Surrogate-model predictions

Formula  Space group  Case  Method  Result
SiC  F-43m  Sr migration by the vacancy mechanism, 3C, on C's site, paired with a vacancy of C, charge +2  ML-estimated r2SCAN  migration enthalpy 5.37 eV
diamond  -  interstitial As atom in the -1 charge state  estimated r2SCAN  activation energy for migration 4.99 eV